Estimates from a network trained on simulations for materials that may not exist (not first-principles results):

D022 NbGa₃(001)/tetragonal Pt₃Ge(101) / ML-r2SCAN+rVV10 (remark: this method failed a lab check) / work of separation: 3.54 J/m²
ZnPt₅S (I4̄3m, #217) / ML-r2SCAN (remark: without LO-TO splitting) / highest zone-center phonon frequency: 312 cm⁻¹
a-Ge₄Si₁₂Te₈₄ (at.%) / ML-r2SCAN+rVV10 (remark: a learned potential made the glass) / formation energy: 0.08 eV/atom
monoclinic As₂Te₃(201)/tetragonal Ga₂AsP(100) [zincblende (110)] / ML-r2SCAN+rVV10 (remark: this method failed a lab check) / work of separation: 0.36 J/m²
cubic LaRu₂(100)/tetragonal WO₃(001) stack / ML-r2SCAN+rVV10 with HSE06 band edges (remark: this method failed a lab check) / electron barrier: -0.86 eV
W₈ZnCu₈Ca₁₅O₄₈ (P1, #1) / ML-r2SCAN+U / formation energy: -2.46 eV per atom
rhombohedral CuGaO₂(011̄2)/rhombohedral InSe(0001) stack / ML-r2SCAN+rVV10 with HSE06 band edges / valence offset (film less substrate): 0.04 eV
Rb₂As₃F₉ (C2/m, #12) / ML-r2SCAN / estimated band gap: 4.33 eV
Y6CuZn5 (Cmmm), (130) surface / ML-r2SCAN / surface energy: 1.26 J/m²
Cs4Pd(PO4)2 (P-1) / ML-r2SCAN / shear modulus: 10.1 GPa
ScNiSi/CdTe(110) contact / ML-r2SCAN / interface energy: 0.42 J/m²
YRh₂/O-terminated diamond(100) contact / ML-r2SCAN with HSE06 band edges (remark: this method failed a lab check) / electron barrier: 4.05 eV
LaBaSbO₅ (P1̄, #2) / ML-r2SCAN / mean electron effective mass: 0.55 electron masses
Eu₆OF₁₁ (P1, #1) / ML-r2SCAN+U / bulk modulus: 77 GPa
SmRh6Ge4 (P-6m2), (0001) surface / ML-r2SCAN / work function: 3.77 eV
a-(In₂O₃)₀.₅₉₆(Al₂O₃)₀.₁₅₈(ZnO)₀.₂₄₆ / ML-r2SCAN+rVV10 (remark: a learned potential made the glass) / density: 6.16 g/cm³
ZnW₂CrN (P4/mmm, #123) / ML-r2SCAN / plasma frequency: 4.45 eV
In₀.₁₈₇₅Al₀.₀₆₂₅Ga₀.₇₅As/Al₀.₈₁₂₅In₀.₁₈₇₅As heterojunction (substrate: GaAs(001)) / ML-HSE06 + SOC (remark: this method failed a lab check) / hole barrier from the first layer into the second: 0.42 eV
Ti3Sb on amorphous HfO2 with 7 O/nm² between them / ML-r2SCAN (remark: a learned potential made the glass; this method failed a lab check) / effective work function: 3.68 eV
Sr3Ga3In (Cmcm), (021) surface / ML-r2SCAN / work function: 2.45 eV
Ag₃Sc₃Sb₄ (I4̄3d, #220) / ML-r2SCAN / formation energy: -0.46 eV per atom
MgBi2Te4 (R-3m), (0001) surface / ML-r2SCAN+rVV10 / surface energy: 0.14 J/m²
SnBiLaO₆ (P3̄1c, #163) / ML-r2SCAN / electronic permittivity: 4.23
Nb₆Zr (R3̄, #148), (134̄1) surface / ML-r2SCAN / work function: 3.82 eV